Formula & Method & Remark & Formation energy [eV/atom] \\
\hline
melt-quenched amorphous S-Sb-Si (28 at.% Sb and 13 at.% Si, balance S) & ML-r²SCAN+D3 & a learned potential made the glass & -0.36 \\
melt-quenched amorphous Se-As-Si-Te (24 at.% As, 21 at.% Si and 13 at.% Te, balance Se) & ML-r²SCAN+D3 & a learned potential made the glass & -0.16 \\
melt-quenched amorphous SiSrAlTaON (16.9 at.% Si, 12.4 at.% Sr, 8.7 at.% Al, 3.3 at.% Ta, 41.1 at.% O and 17.6 at.% N) & ML-DFT-r2SCAN & a learned potential made the glass & -2.51 \\
melt-quenched amorphous silicon aluminum titanium oxide (Al/(Si+Al+Ti) = 0.24, Ti/(Si+Al+Ti) = 0.05) & ML-DFT-r2SCAN & a learned potential made the glass & -2.95 \\
melt-quenched amorphous Si-Ti-O (cation ratio Si:Ti = 59:41) & ML-DFT-r2SCAN & a learned potential made the glass & -2.94 \\
melt-quenched amorphous SiLaSrON (21.5 at.% Si, 15 at.% La, 1.9 at.% Sr, 49.9 at.% O and 11.7 at.% N) & ML-DFT-r2SCAN & a learned potential made the glass & -2.91 \\
amorphous Si52Y42Al6 oxynitride with 35% N & ML-DFT-r2SCAN & a learned potential made the glass & -2.62 \\
amorphous Si28Te45S27 & ML-r²SCAN+D3 & a learned potential made the glass & -0.23 \\
amorphous Ge63Sc37 oxynitride with 40% N & ML-DFT-r2SCAN & a learned potential made the glass & -1.92 \\
melt-quenched amorphous SiYTiON (26.7 at.% Si, 7.9 at.% Y, 3 at.% Ti, 45 at.% O and 17.5 at.% N) & ML-DFT-r2SCAN & a learned potential made the glass & -2.54 \\
amorphous As41Al15Se44 & ML-r²SCAN+D3 & a learned potential made the glass & -0.26 \\
melt-quenched amorphous tantalum silicon aluminum titanium oxide (Si/(Ta+Si+Al+Ti) = 0.38, Al/(Ta+Si+Al+Ti) = 0.11, Ti/(Ta+Si+Al+Ti) = 0.05) & ML-DFT-r2SCAN & a learned potential made the glass & -2.95 \\
melt-quenched amorphous Se-Te-Ge-As-Ga (22 at.% Te, 14 at.% Ge, 11 at.% As and 4 at.% Ga, balance Se) & ML-r²SCAN+D3 & a learned potential made the glass & -0.09 \\
melt-quenched amorphous SiMgON (25.7 at.% Si, 15.1 at.% Mg, 45 at.% O and 14.2 at.% N) & ML-DFT-r2SCAN & a learned potential made the glass & -2.43 \\
melt-quenched amorphous magnesium aluminum silicon oxide (Al/(Mg+Al+Si) = 0.24, Si/(Mg+Al+Si) = 0.09) & ML-DFT-r2SCAN & a learned potential made the glass & -2.90 \\
melt-quenched amorphous S-Si-As (16 at.% Si and 11 at.% As, balance S) & ML-r²SCAN+D3 & a learned potential made the glass & -0.30 \\
amorphous Ti46Si39Sr15 oxide & ML-DFT-r2SCAN & a learned potential made the glass & -3.05 \\
melt-quenched amorphous yttrium aluminum silicon tantalum oxide (Al/(Y+Al+Si+Ta) = 0.33, Si/(Y+Al+Si+Ta) = 0.1, Ta/(Y+Al+Si+Ta) = 0.09) & ML-DFT-r2SCAN & a learned potential made the glass & -3.42 \\
melt-quenched amorphous S-As-Te-Sb-Ge (23 at.% As, 23 at.% Te, 18 at.% Sb and 12 at.% Ge, balance S) & ML-r²SCAN+D3 & a learned potential made the glass & -0.03 \\
melt-quenched amorphous tantalum silicon oxide (Si/(Ta+Si) = 0.41) & ML-DFT-r2SCAN & a learned potential made the glass & -2.92 \\
melt-quenched amorphous aluminum silicon yttrium oxide (Si/(Al+Si+Y) = 0.37, Y/(Al+Si+Y) = 0.21) & ML-DFT-r2SCAN & a learned potential made the glass & -3.20 \\
amorphous Si51Ta42Ce7 oxynitride with 9% N & ML-DFT-r2SCAN & a learned potential made the glass & -2.74 \\
melt-quenched amorphous Te-As-Si (24 at.% As and 17 at.% Si, balance Te) & ML-r²SCAN+D3 & a learned potential made the glass & 0.07 \\
melt-quenched amorphous aluminum magnesium oxide (Al$_{0.82}$Mg$_{0.18}$O$_{1.41}$) & ML-DFT-r2SCAN & a learned potential made the glass & -3.07 \\
melt-quenched amorphous Se-As-S-Si (29 at.% As, 19 at.% S and 5 at.% Si, balance Se) & ML-r²SCAN+D3 & a learned potential made the glass & -0.09 \\
melt-quenched amorphous Se-Si-Ga-Ge (18 at.% Si, 12 at.% Ga and 5 at.% Ge, balance Se) & ML-r²SCAN+D3 & a learned potential made the glass & -0.40 \\
melt-quenched amorphous aluminum yttrium silicon scandium oxide (Y/(Al+Y+Si+Sc) = 0.23, Si/(Al+Y+Si+Sc) = 0.1, Sc/(Al+Y+Si+Sc) = 0.07) & ML-DFT-r2SCAN & a learned potential made the glass & -3.31 \\
amorphous As44La41Sr15 oxynitride with 8% N & ML-DFT-r2SCAN & a learned potential made the glass & -2.76 \\
melt-quenched amorphous silicon magnesium titanium oxide (Mg/(Si+Mg+Ti) = 0.36, Ti/(Si+Mg+Ti) = 0.19) & ML-DFT-r2SCAN & a learned potential made the glass & -2.97 \\
amorphous Se57Al37Sc6 oxynitride with 33% N & ML-DFT-r2SCAN & a learned potential made the glass & -1.73 \\
amorphous Si47Mg41Ti12 oxynitride with 15% N & ML-DFT-r2SCAN & a learned potential made the glass & -2.66 \\
melt-quenched amorphous S-As (16 at.% As, balance S) & ML-r²SCAN+D3 & a learned potential made the glass & 0.02 \\